Calculated results with some random noise added

| compound | symmetry | case | theory | remark | result |
|---|---|---|---|---|---|
| alpha-Al2O3 | R-3c | Ga on Al's site next to Zn on Al's site | approximate HSE06 | - | acceptor level (0/1-) above Ev 0.63 eV |
| HfO2 | Pca21 | Mg on Hf's site next to Sc on Hf's site | approximate HSE06 | - | acceptor level (0/1-) above Ev 0.45 eV |
| cubic diamond (carbon) | - | Ge-P pair (Ge_{C}–P_{C}) | approximate HSE06 | - | donor level (1+/0) above Ev 4.43 eV |
| silicon-I | - | Bi-Cl pair (Bi_{Si}–Cl_{i}) | approximate HSE06 | Bi_Si–Cl_i(+2) is lower with its parts further apart | transition level (2+/0) above Ev 0.39 eV |
| cubic indium oxide | - | Mg-N pair (Mg_{In}–N_{O}) | approximate HSE06 | at or just beyond a band edge in HSE06 | double acceptor level (1-/2-) above Ev 2.83 eV |